Approximate values: calculated results with some random noise added.

We consider migration of the O_C–V_C pair in CSi (P63mc, 4H, 2+ charge state), for which the approximate r2SCAN upper bound on the migration barrier (in all three dimensions) is about 5.16 eV.
Modelling Al diffusing interstitially in CSi (P63mc, 4H, 3+ charge state) with approximate r2SCAN, one finds that the upper bound on the migration barrier (in all three dimensions) is about 3.29 eV.
Note on K diffusing interstitially in O2Zr (P21/c, monoclinic, 1+ charge state): upper bound on the migration barrier (in all three dimensions) with approximate r2SCAN is about 2.29 eV.
Based on approximate r2SCAN, the upper bound on the migration barrier (within the (2 0 -1) plane) for Cu diffusing interstitially in Al2O3 (C2/m, θ-phase, 1+ charge state) is estimated at about 1.9 eV.
The approximate r2SCAN number for the upper bound on the migration barrier (in all three dimensions) of Co diffusing interstitially in HfO2 (Pca21, polar orthorhombic, neutral charge state, unpaired electrons: 1) is about 3.29 eV.
The approximate r2SCAN result for the upper bound on the migration barrier (in all three dimensions) of H diffusing interstitially in Al2O3 (C2/m, θ-phase, 1+ charge state) is 1.6 eV.
Approximate r2SCAN puts the upper bound on the migration barrier (in all three dimensions) for migration of the Al_Zr–V_Zr pair in O2Zr (P42/nmc, tetragonal, 5- charge state) (remark: The guest and the vacancy have formal charges of one sign, so they may repel, and be kept together only by the definition; With this defect the whole of the smaller supercell can distort from the tetragonal structure, and fall in r2SCAN by 0.8 eV; The lowest form's or the saddle's largest moves, in the smaller cell and then in HSE06, add up to over 0.8 Å, so HSE06's value is less sure) at 2.53 eV.
With exchange and correlation described by approximate r2SCAN, the upper bound on the migration barrier (in all three dimensions) for Mo diffusing interstitially in HfO2 (P21/c, monoclinic, 2+ charge state, unpaired electrons: 2) is 3.07 eV.
Q: What is the approximate r2SCAN upper bound on the migration barrier (in all three dimensions) for Hf diffusing interstitially in BeO (P63mc, wurtzite, 2+ charge state)? A: about 2.25 eV.
System: Ag diffusing interstitially in HfO4Zr (Pc, ordered ferroelectric, 1+ charge state); functional: approximate r2SCAN; upper bound on the migration barrier (in all three dimensions): about 1.96 eV.
Next is Ta diffusing interstitially in GaN (P63mc, wurtzite, 2+ charge state, unpaired electrons: 1), where approximate r2SCAN puts the upper bound on the migration barrier (in all three dimensions) at 1.3 eV.
The short answer is that the approximate r2SCAN upper bound on the migration barrier (in all three dimensions) for migration of the N_O–V_O pair in O2Zr (P21/c, monoclinic, 1- charge state) is about 3.2 eV.
For Ta diffusing interstitially in OZn (P63mc, wurtzite, 5+ charge state) (remark: In r2SCAN a form with the displaced host atom further from the guest, or the host further rearranged, lies up to 0.8 eV below the lowest compact form), we find the approximate r2SCAN upper bound on the migration barrier (in all three dimensions) to be about 1.30 eV.
Note on C migration by the interstitial mechanism in ZrO2 (P21/c, monoclinic, charge +4): upper bound on the migration barrier (within the (1 0 0) plane) with approximate r2SCAN is 0.89 eV.
The predicted upper bound on the migration barrier (within the (0 1 0) plane) for C migration by the vacancy mechanism in HfO2 (Pca21, polar orthorhombic, on O's site, paired with a vacancy of O, charge 0), using approximate r2SCAN, is about 2.34 eV.
Q: What is the approximate r2SCAN upper bound on the migration barrier (in all three dimensions) for Br diffusing interstitially in As2GaIn (P-4m2, ordered zinc-blende, 1+ charge state)? A: 1.18 eV.
Here the upper bound on the migration barrier (in all three dimensions) for Zr diffusing interstitially in La2O3 (P-3m1, hexagonal, 2+ charge state, unpaired electrons: 2) is given by approximate r2SCAN as 3.24 eV.
